All results below come from a machine-learned surrogate that estimates what the named method would give; none is a calculation or measurement. Some random noise has been added.

With exchange and correlation described by surrogate DFT-HSE06, the binding energy of the complex for neutral pair from neutral constituents (energy cost of separating the pair) for a Be atom occupying a Si lattice site complexed with a Mg atom occupying a Ge lattice site in zincblende SiGe (F-43m, #216, an ordered alloy) is 1.02 eV.
We consider the (N$_\text{O}$ + H$_\text{i}$) complex in cubic In$_2$O$_3$, for which the surrogate DFT-HSE06 pairing energy for neutral defects (energy released on pairing) is about 2.67 eV.
What does surrogate DFT-r2SCAN give for the relaxed interfacial work of separation of K(110) bonded to N-ended Ta2N(0001) (ε-Fe2N structure) with 5.0 O atoms per square nanometre in between (remark: not checked against measurements)? 1.44 J/m^2.
At the surrogate DFT-r2SCAN level, the relaxed work of adhesion for the Cu(111)/MgF2(110) (rutile structure) interface with an amount of Al equivalent to 1/3 ML (remark: not checked against measurements) is 0.7 J/m^2.
Based on surrogate DFT-r2SCAN, the relaxed adhesion energy (work per area to split the interface, minimized over which surface keeps the impurity) for Au(001) bonded to IrO2(110) (rutile structure) with 1.11 ML of H in between (remark: not checked against measurements) is estimated at 0.10 J/m^2.
For a H–Hf defect pair (Hᵢ–Hfᵢ) in rutile SnO₂ (P4₂/mnm, No. 136), the E_bind (neutral defects, energy released on pairing) at the surrogate DFT-HSE06 level of theory is -0.4 eV.
For the interface segregation energy of an interface between La and Si(001) containing Li at an interstitial site (remark: an idealized interface), surrogate DFT-r2SCAN yields -0.34 eV.
As for Sn on Ge's site next to Zn on Ge's site in diamond-cubic Ge (Fd-3m), the binding energy (positive if they attract) (between neutral defects) with surrogate DFT-HSE06 comes out at 0.3 eV.
Q: What is the surrogate DFT-HSE06 pair binding energy (positive if bound) for neutral pair from neutral constituents for Sb-site Br adjacent to Sb-site F (Br_Sb–F_Sb) in zinc-blende GaSb? A: 1.66 eV.
